Neural-network predictions (not calculations)

Task: estimate the ML-r²SCAN with HSE06 band edges result for the Mg_{Al} defect in Li3AlF6 (lithium aluminum hexafluoride) (Pna21, No. 33) (remark: further charges may be stable).
Answer: transition level ε(0/−) measured from the VBM 3.2 eV

Task: estimate the ML-HSE06 with spin–orbit coupling result for the interface of In0.875Al0.125As0.8125Sb0.1875 with InxAl1−xSb (x = 0.375) (substrate: In0.55Ga0.45As(001)) (remark: this method failed a lab check).
Answer: conduction band step from the first layer to the second layer 0.8 eV